| formula | symmetry | functional | wavelength of the dip in R(λ) [nm] |
|---|---|---|---|
| NiRhRuCr | Pmmm, orthorhombic | ML-DFT (r2SCAN) | 495 |